# Approximate values from a learned model for possibly hypothetical materials (not calculations)

| crystal | functional | remark | result |
|---|---|---|---|
| amorphous Ta2O5 on Ge7Sn | ML-r2SCAN with hybrid band edges | a learned potential made the glass; this method failed a lab check | conduction-edge offset (Ta2O5 relative to Ge7Sn) 1.95 eV |
| amorphous Y0.7Nd0.3O1.5 on Ga2AsP | ML-r2SCAN with hybrid band edges | a learned potential made the glass; this method failed a lab check; 4f levels left out | conduction-edge offset (Y0.7Nd0.3O1.5 relative to Ga2AsP) 1.33 eV |